Estimated by a model fitted to DFT

## AlN, In_Al-Li_Al associate
surrogate HSE results
Eb (isolated defects minus complex) for EF = Ev + Eg/2: 0.02 eV

## wurtzite ZnO in P63mc, Ge on Zn's site next to P on Zn's site
surrogate HSE results
Eb (isolated defects minus complex) for Ge_Zn^+2 + P_Zn^+3 ⇌ (Ge_Zn-P_Zn)^+5: -2.15 eV

## quartz-type GeO2, Si_Ge-Ti_Ge associate
ML-estimated HSE results
Eb (isolated defects minus complex) for neutral defects: 0.01 eV

## HfSiO4 in I41/amd, K_Si-Ti_Hf associate
ML-HSE results
Eb (isolated defects minus complex) for K_Si^+2 + Ti_Hf^0 ⇌ (K_Si-Ti_Hf)^+2: 1.19 eV

## α-quartz SiO2 in P3221, Se on O's site next to interstitial Li
estimated HSE results
Eb (isolated defects minus complex) for Se_O^0 + Li_i^-1 ⇌ (Se_O-Li_i)^-1: 1.12 eV

## bixbyite In2O3 in Ia-3, Be_In-Cl_i associate
surrogate HSE results
Eb (isolated defects minus complex) for EF = Ev + Eg/2: 1.26 eV

## monoclinic HfO2 in P21/c, F on O's site next to Ni on Hf's site
estimated HSE results
Eb (isolated defects minus complex) for F_O^+1 + Ni_Hf^-2 ⇌ (F_O-Ni_Hf)^-1: 1 eV

## Ge, Zn_Ge-Be_i associate
ML-predicted HSE results
Eb (isolated defects minus complex) for EF = Ev + Eg/2: 1.58 eV

## 4H-SiC in P63mc, As_C-F_C associate
ML-HSE results
Eb (isolated defects minus complex) for As_C^+1 + F_C^+1 ⇌ (As_C-F_C)^+2: 0.61 eV

## GaAs, As_i-Li_i associate
estimated HSE results
Eb (isolated defects minus complex) for As_i^0 + Li_i^+1 ⇌ (As_i-Li_i)^+1: 0.32 eV

## 2H-MoS2 in P63/mmc, N_S-Si_Mo associate
surrogate HSE results
Eb (isolated defects minus complex) for n-type limit, EF = Ec: -0.83 eV

## C in Fd-3m, Mg on C's site next to Se on C's site
ML-HSE results
Eb (isolated defects minus complex) for Mg_C^-2 + Se_C^+1 ⇌ (Mg_C-Se_C)^-1: 3.61 eV

## zinc-blende InP in F-43m, Na on In's site next to interstitial Fe
ML-estimated HSE results
Eb (isolated defects minus complex) for Na_In^-1 + Fe_i^+1 ⇌ (Na_In-Fe_i)^0: 1.56 eV

## beta-Ga2O3, Be_Ga-Ta_Ga associate
ML-estimated HSE results
Eb (isolated defects minus complex) for Be_Ga^-1 + Ta_Ga^+1 ⇌ (Be_Ga-Ta_Ga)^0: 0.59 eV

## ordered Hf0.5Zr0.5O2 in Pc, C_Zr-Na_Zr associate, ordered alloy phase
ML-predicted HSE results
Eb (isolated defects minus complex) for C_Zr^+1 + Na_Zr^0 ⇌ (C_Zr-Na_Zr)^+1: 1.52 eV

## GaN, Ba_Ga-Ti_Ga associate
ML-HSE results
Eb (isolated defects minus complex) for neutral defects: 2.7 eV